{"formula": "AlxGa1−xAs (x = 0.4375)/Si1−xSnx (x = 0.0625) heterojunction on a (001) GaAs substrate", "xc": "ML-HSE06 + spin-orbit coupling", "remark": "this method failed a lab check", "hole barrier from the first layer into the second [eV]": -0.23}
{"formula": "HgxZn1−xS (x = 0.375)/GaAs heterojunction on a (001) Si0.25Ge0.75 substrate", "xc": "ML-HSE06 + spin-orbit coupling", "remark": "this method failed a lab check", "hole barrier from the first layer into the second [eV]": -1.05}
{"formula": "GaAs/GaAs1−xPx (x = 0.9375) heterojunction on a (110) GaAs substrate", "xc": "ML-HSE06 + spin-orbit coupling", "remark": "this method failed a lab check", "hole barrier from the first layer into the second [eV]": 0.30}
{"formula": "In0.625Ga0.375As0.875P0.125/Al0.75Ga0.25As0.0625Sb0.9375 heterojunction on a (001) GaSb substrate", "xc": "ML-HSE06 + spin-orbit coupling", "remark": "this method failed a lab check", "hole barrier from the first layer into the second [eV]": -0.13}